These calculated values have been blurred a little, so none is exact.

The table lists the approximate r2SCAN energy for As-site substitution in the GaAs interior with respect to the main interfacial site for antimony substituted for arsenic at the interface of Al₀.₂₅Ga₀.₇₅As grown on GaAs(001) (1.56×10¹⁴ per cm²) as about -0.01 eV.
For substitutional Mg on the Ga or In site at the In₀.₂₅Ga₀.₇₅As/GaAs(001) heterointerface (1.56×10¹⁴ per cm²), the approximate HSE06 ΔE (substituting for Ga in In₀.₂₅Ga₀.₇₅As atomic layer 2, relative to the main interface site) is 0.00 eV.
Checked the approximate r2SCAN E(Si site, 6th atomic layer of Si) − E(main interface site) for nitrogen substituted for germanium or silicon at the interface of Si₀.₅Ge₀.₅ grown on Si(001) (1.69×10¹⁴ per cm²) (remark: another sort of site lies lower; the alloy is an ordered stand-in) and got 0.19 eV.
Result for substitutional In on the Al or Ga site at the AlAs/GaAs(001) heterointerface (1.56×10¹⁴ per cm²), approximate r2SCAN level, energy for Al-site substitution in the AlAs interior with respect to the main interfacial site: about 0.0 eV.
For S in place of As or P at the interface of In0.5Al0.5As on InP(001) (1.43×10¹⁴ per cm²), we find the approximate r2SCAN energy for As-site substitution in the In₀.₅Al₀.₅As interior with respect to the main interfacial site to be 0.1 eV.
For selenium substituted for phosphorus at the interface of In₀.₅Al₀.₅P grown on In₀.₅Ga₀.₅P(001) (1.55×10¹⁴ per cm²), the energy difference (P site in the 3rd atomic plane of In₀.₅Ga₀.₅P minus main interface site) expected from approximate r2SCAN is about 0.00 eV.
The energy difference, interstitial in the Ge interior minus principal interface site that approximate r2SCAN assigns to interstitial F at the GaAs/Ge(110) interface (1.46×10¹⁴ per cm²) is 0.32 eV.
Question: For arsenic substituted for phosphorus at the interface of In₀.₅Al₀.₅P grown on In₀.₅Ga₀.₅P(001) (1.55×10¹⁴ per cm²), what is the energy at the P site in the seventh atomic layer of In₀.₅Ga₀.₅P relative to the main interface site in approximate r2SCAN? Answer: about 0.00 eV.
Question: For P substituting for Ge or Si at the interface of Ge grown on Si₀.₂₅Ge₀.₇₅(001) (1.59×10¹⁴ per cm²) (remark: the alloy is an ordered stand-in), what is the energy at the Ge site in the sixth atomic layer of Si₀.₂₅Ge₀.₇₅ relative to the main interface site in approximate r2SCAN? Answer: about -0.01 eV.
What does approximate r2SCAN give for the relative energy for P-site substitution in the fourth InP atomic layer (main interface site = 0) of N in place of As or P at the interface of In0.5Al0.5As on InP(001) (1.43×10¹⁴ per cm²)? 0.33 eV.
In the case of carbon substituted for arsenic at the interface of Al₀.₂₅Ga₀.₇₅As grown on GaAs(001) (1.56×10¹⁴ per cm²), the relative energy for As-site substitution in the fourth GaAs atomic layer (main interface site = 0) from approximate r2SCAN is about 0.21 eV.
The approximate HSE06 prediction for the energy difference (Ge site in the 3rd atomic plane of Si₀.₇₅Ge₀.₂₅ minus main interface site) of Bi substituting for Ge or Si at the Si/Si₀.₇₅Ge₀.₂₅(001) interface (1.66×10¹⁴ per cm²) (remark: the alloy is an ordered stand-in) is -0.02 eV.
For a system consisting of Te in place of Ge or Si at the interface of Si on Si0.75Ge0.25(001) (1.66×10¹⁴ per cm²) (remark: the alloy is an ordered stand-in), the approximate r2SCAN energy for Ge-site substitution in the Si₀.₇₅Ge₀.₂₅ interior with respect to the main interfacial site is about 0.14 eV.
When thallium substituted for germanium or silicon at the interface of Si₀.₅Ge₀.₅ grown on Si(111) (1.95×10¹⁴ per cm²) (remark: the alloy is an ordered stand-in) is treated with approximate r2SCAN, the energy of the Ge-site substitutional defect in the first atomic layer on the Si₀.₅Ge₀.₅ side, relative to the primary interface site is about 0.09 eV.
The approximate HSE06 prediction for the energy difference, interstitial in the Si interior minus principal interface site of interstitial Cl at the Si₀.₅Ge₀.₅/Si(110) interface (1.19×10¹⁴ per cm²) (remark: the alloy is an ordered stand-in) is 0.2 eV.
The approximate r2SCAN energy difference, interstitial in the Si interior minus principal interface site for interstitial Br at the Si₀.₅Ge₀.₅/Si(001) interface (1.69×10¹⁴ per cm²) (remark: the alloy is an ordered stand-in) is about 0.14 eV.
Based on approximate r2SCAN, the ΔE (substituting for Ge in Si₀.₇₅Ge₀.₂₅ atomic layer 2, relative to the main interface site) for sulfur substituted for germanium or silicon at the interface of Si₀.₇₅Ge₀.₂₅ grown on Si(110) (1.19×10¹⁴ per cm²) (remark: the alloy is an ordered stand-in) is estimated at about 0.0 eV.
The predicted relative energy for As-site substitution in the fourth GaAs atomic layer (main interface site = 0) for tellurium substituted for arsenic at the interface of Al₀.₂₅Ga₀.₇₅As grown on GaAs(001) (1.56×10¹⁴ per cm²), using approximate HSE06, is 0.03 eV.
